Surrogate-model predictions

Crystal; Symmetry; Case; Theory; Result
3C-SiC; -; Ti on C moving with a neighbouring V_C in charge state -4; estimated r2SCAN; long-range migration barrier 4.59 eV
GaSb; F-43m; Li substituting Ga and migrating via a Ga vacancy in the +1 charge state, zinc-blende; ML-r2SCAN; migration energy 1.25 eV